Q: What does ML-hybrid DFT (HSE06) give for Fe on Mg's site in MgGa2O4 (Imma) (remark: further charges may be stable)?
A: The (+/0) level relative to the valence band maximum is 3.37 eV.

Task: estimate the ML-hybrid DFT (HSE06) result for a vanadium dopant on a platinum site in PtSi2O6 (#15) (remark: further charges may be stable).
Answer: (+/0) level relative to the valence band maximum 0.88 eV

Task: estimate the ML-r2SCAN+rVV10 with HSE06 band edges result for a Si(Mg) center in InMg2AgSe4 (#121) (remark: further charges may be stable).
Answer: (+/0) level relative to the valence band maximum 1.59 eV

Q: What does ML-r2SCAN with HSE06 band edges give for a Mg(i) center in BiMg3Sb5 (#24) (remark: further charges may be stable)?
A: The (+/0) level relative to the valence band maximum is 1.09 eV.

Task: estimate the ML-r2SCAN+rVV10 with HSE06 band edges result for O on F's site in BaAs2F12 (P-1) (remark: further charges may be stable).
Answer: (+/0) level relative to the valence band maximum 1.46 eV

Q: What does ML-DD-RSH-CAM give for an Al(Zn) center in stannite SnZnCu2S4 (remark: further charges may be stable)?
A: The (+/0) level relative to the valence band maximum is 1.59 eV.

Q: What does ML-r2SCAN with HSE06 band edges give for an Er(Ca) center in Hf2Al2Ca2O9 (#60) (remark: further charges may be stable; 4f levels left out)?
A: The (+/0) level relative to the valence band maximum is 6.03 eV.

Task: estimate the ML-DD-RSH-CAM result for interstitial O in In2Ge2O7 (C2/m) (remark: further charges may be stable).
Answer: (+/0) level relative to the valence band maximum 2.87 eV

Task: estimate the ML-hybrid DFT (HSE06) result for a Gd(i) center in Gd3BO6 (#36) (remark: further charges may be stable).
Answer: (+/0) level relative to the valence band maximum 4.94 eV

Q: What does ML-hybrid DFT (HSE06) give for an O(C) center in C4H6O7Sr (#4) (remark: further charges may be stable)?
A: The (+/0) level relative to the valence band maximum is 1.20 eV.

Q: What does ML-r2SCAN with HSE06 band edges give for an Al(Ge) center in SiGeO3 (#136) (remark: further charges may be stable)?
A: The (+/0) level relative to the valence band maximum is 2.48 eV.

Q: What does ML-hybrid DFT (HSE06) give for a La(Mg) center in ordered Mg0.75Cd0.25S (#215) (remark: further charges may be stable)?
A: The (+/0) level relative to the valence band maximum is 3.57 eV.

Q: What does ML-r2SCAN+rVV10 with HSE06 band edges give for an As(Al) center in ordered Al0.5Ga0.5As (#122) (remark: further charges may be stable)?
A: The (+/0) level relative to the valence band maximum is 0.96 eV.

Q: What does ML-hybrid DFT (HSE06) give for a Se(P) center in Pt2BaP3 (#14) (remark: further charges may be stable)?
A: The (+/0) level relative to the valence band maximum is 0.45 eV.

Task: estimate the ML-r2SCAN with HSE06 band edges result for As on Ge's site in Ge (Fd-3m) (remark: further charges may be stable).
Answer: (+/0) level relative to the valence band maximum 0.87 eV

Task: estimate the ML-r2SCAN+rVV10 with HSE06 band edges result for a Cr(In) center in AlInAg2Se4 (#82) (remark: further charges may be stable).
Answer: (+/0) level relative to the valence band maximum 0.41 eV

Task: estimate the ML-hybrid DFT (HSE06) result for Pr on Mg's site in MgGeN2 (Pna21) (remark: further charges may be stable; 4f levels left out).
Answer: (+/0) level relative to the valence band maximum 3.99 eV

Task: estimate the ML-hybrid DFT (HSE06) result for F on Se's site in CsTeSe3 (P21/c) (remark: further charges may be stable).
Answer: (+/0) level relative to the valence band maximum 0.28 eV

Task: estimate the ML-r2SCAN with HSE06 band edges result for S on Cd's site in AgCdPS4 (Pna21) (remark: further charges may be stable).
Answer: (+/0) level relative to the valence band maximum 0.42 eV

Task: estimate the ML-DD-RSH-CAM result for La on Ag's site in AgP3O8 (C2/m) (remark: further charges may be stable).
Answer: (+/0) level relative to the valence band maximum 5.31 eV

Task: estimate the ML-hybrid DFT (HSE06) result for a vanadium dopant on a magnesium site in Li2Mg2S3O12 (#60) (remark: further charges may be stable).
Answer: (+/0) level relative to the valence band maximum 3.17 eV

Task: estimate the ML-r2SCAN with HSE06 band edges result for a Sr(Ca) center in GaCa6N5 (#193) (remark: further charges may be stable).
Answer: (+/0) level relative to the valence band maximum 0.42 eV

Task: estimate the ML-hybrid DFT (HSE06) result for a Vac(O) center in NbAlNa2O5 (#9) (remark: further charges may be stable).
Answer: (+/0) level relative to the valence band maximum 4.12 eV

Task: estimate the ML-hybrid DFT (HSE06) result for a F(Te) center in Cd2HgSeTe2 (#1) (remark: further charges may be stable).
Answer: (+/0) level relative to the valence band maximum 0.97 eV